Compound & Symmetry & System & Functional & Result \\
\hline
Zr$_{4}$SbAs$_{2}$P & P$\bar{6}$m2, no. 187 & (0001) facet & ML-RPBE & RPBE E$_{ad}$(OH) -2.06 eV \\
MgZr2Pd9 & P4/mmm & (111) surface & an ML model of the study of adsorption in HSE06 (starting from r2SCAN+rVV10's structures) & E$_{ads}$(O) from HSE06 -0.02 eV \\
Cs$_{5}$V$_{2}$Se$_{6}$ & P1, no. 1 & (302) facet & ML-RPBE & ΔE_H (RPBE) 0.02 eV \\
CaCO$_{3}$·6H$_{2}$O & C2/c, no. 15 & (10$\bar{1}$) facet & an ML model of the study of adsorption in HSE06+D4 (starting from r2SCAN+rVV10's structures) & ΔE$_{ads}$ of S (HSE06-D4) 0.74 eV \\
AgCdAlTe$_{3}$ & C222$_{1}$, no. 20 & (100) facet & an ML model of the study of adsorption in HSE06+D4 (starting from r2SCAN+rVV10's structures) & CO adsorption energy (HSE06+D4) -0.31 eV \\
Ag$_{3}$NiP$_{4}$ & Pm, no. 6 & (101) facet & ML-DFT-r2SCAN & r²SCAN ΔE$_{ads}$(Cl) -0.89 eV \\
Ta$_{3}$CoN & P$\bar{1}$, no. 2 & (010) facet & an ML model of the study of adsorption in HSE06 (starting from r2SCAN+rVV10's structures) & E$_{ads}$(S) from HSE06 -3.29 eV \\
Rh$_{7}$Br$_{2}$ & P$\bar{3}$m1, no. 164 & (0001) facet & an ML model of the study of adsorption in HSE06+D4 (starting from r2SCAN+rVV10's structures) & ΔE$_{ads}$ of H (HSE06-D4) -0.23 eV \\